Machine-learning estimates, not calculations

Within surrogate r2SCAN+rVV10, Ca3V2O8(11-2) (C2/m)/CuGaSe2(103) (I-42d) is found to have a separation work of 0.85 J/m².

GaSb(100) (F-43m)/Li3TaO4(001) (C2/c) was studied in surrogate r2SCAN+rVV10, where its separation work equals 0.89 J/m².

Within surrogate r2SCAN+rVV10, Ta3N5(110) (Cmcm)/SnWO4(010) (Pnna) is found to have a separation work of 0.5 J/m².

TiAl(101) (P4/mmm)/HfO2(110) (Fm-3m) was studied in surrogate r2SCAN+rVV10 (remark: this method failed a lab check: work of separation), where its separation work equals 1.95 J/m².

K3As(0001) (P63/mmc)/AlAsO4(0001) (P3121) was studied in surrogate r2SCAN+rVV10, where its separation work equals 1.58 J/m².

ZrSi2(021) (Cmcm)/AlGaAs2(100) (P-4m2) [zincblende (110)] was studied in surrogate r2SCAN+rVV10 (remark: this method failed a lab check: work of separation), where its separation work equals 1.28 J/m².

Within surrogate r2SCAN+rVV10, Pnnm CrB4(101) on Pnma Ba3GeO(010) (remark: this method failed a lab check: work of separation) is found to have a separation work of 1.13 J/m².

Mo2C(101) (Pbcn)/Ru(0001) (P63/mmc) was studied in surrogate r2SCAN+rVV10, where its separation work equals 4.56 J/m².